These calculated values have been blurred a little, so none is exact

## HfO2 [Pca21], N in place of one O atom paired with a H_i interstitial
approximate HSE06 results
+2/0 charge-state transition energy above the VBM: 2.03 eV